Machine-learning estimates, not calculations

At the ML-estimated r2SCAN+rVV10 level, Rh(111) on C(111) (diamond structure) (remark: this method failed its lab check) shows a work of separation of 2.71 J/m².

According to ML-estimated r2SCAN+rVV10, HfTe3(001) deposited on PbZrO3(001) (remark: this method failed a lab check: work of separation) has a work of separation of 0.54 J/m².

At the ML-estimated r2SCAN+rVV10 level, ScB2(0001) deposited on Sb2Te(0001) shows a work of separation of 1.96 J/m².

According to ML-estimated r2SCAN+rVV10, I4/mmm OsAl2(001) on F-43m AlP(100) has a work of separation of 1.89 J/m².

At the ML-estimated r2SCAN+rVV10 level, the Ag(001)–MnP-type NiGe(111) interface (remark: this method has passed no lab check, and failed one on pairs that react) shows a work of separation of 1.95 J/m².

According to ML-estimated r2SCAN+rVV10, I222 Ag2BaSnSe4(001) on P42/mnm ZnF2(110) has a work of separation of 0.37 J/m².

According to ML-estimated r2SCAN+rVV10, TiB2(10-11) deposited on PdSe2(001) (remark: this method failed a lab check: work of separation) has a work of separation of 1.55 J/m².

At the ML-estimated r2SCAN+rVV10 level, Al(111) deposited on cubic PbTiO3(100) (remark: this method failed a lab check: work of separation) shows a work of separation of 1.44 J/m².

According to ML-estimated r2SCAN+rVV10, Pm-3m ScPt3(110) on Fm-3m CaS(100) (remark: this method failed a lab check: work of separation) has a work of separation of 1.51 J/m².

At the ML-estimated r2SCAN+rVV10 level, TiSi2(010) (Fddd) deposited on MnF2(100) (remark: this method failed a lab check: work of separation) shows a work of separation of 0.88 J/m².

According to ML-estimated r2SCAN+rVV10, P-3m1 Co2AlSi2(01-11) on I-42m Cu2CdSnTe4(101) (remark: this method failed a lab check: work of separation) has a work of separation of 1.34 J/m².

According to ML-estimated r2SCAN+rVV10, LaZn(100) deposited on MgAu(110) has a work of separation of 2.03 J/m².

According to ML-estimated r2SCAN+rVV10, triclinic HfZrO4(101) [baddeleyite (-101)] deposited on CaCd2P2(10-11) has a work of separation of 1.04 J/m².

At the ML-estimated r2SCAN+rVV10 level, FeCo(110) deposited on BaNb7O9(001) shows a work of separation of 1.94 J/m².

According to ML-estimated r2SCAN+rVV10, Pt2Si3(0001) deposited on LaSn3(111) has a work of separation of 2.09 J/m².

According to ML-estimated r2SCAN+rVV10, Sr3P2O8(01-12) deposited on Y2O3(110) has a work of separation of 1.44 J/m².

At the ML-estimated r2SCAN+rVV10 level, P4/mmm TiAlN2(001) [rock salt (100)] on Fm-3m LiF(100) (remark: this method failed a lab check: work of separation) shows a work of separation of 1.87 J/m².

According to ML-estimated r2SCAN+rVV10, TaB(010) deposited on LiPd(0001) has a work of separation of 4.34 J/m².

At the ML-estimated r2SCAN+rVV10 level, InOF(011) deposited on CaO(100) shows a work of separation of 0.98 J/m².

According to ML-estimated r2SCAN+rVV10, Ta5Ge3(101) deposited on monoclinic MoO2(100) has a work of separation of 2.58 J/m².

According to ML-estimated r2SCAN+rVV10, R-3m KSmS2(0001) on Fm-3m Tl2PtCl6(111) has a work of separation of 0.43 J/m².

At the ML-estimated r2SCAN+rVV10 level, YNbO4(22-1) deposited on BiI3(0001) shows a work of separation of 0.32 J/m².

According to ML-estimated r2SCAN+rVV10, Li(111) deposited on V2GaC(0001) has a work of separation of 2.29 J/m².

According to ML-estimated r2SCAN+rVV10, HfMo2(110) deposited on Ti(10-11) has a work of separation of 4.82 J/m².